- ThZrO₄ (P2₁/c): ML-DFT-HSE06 estimated band gap 5.6 eV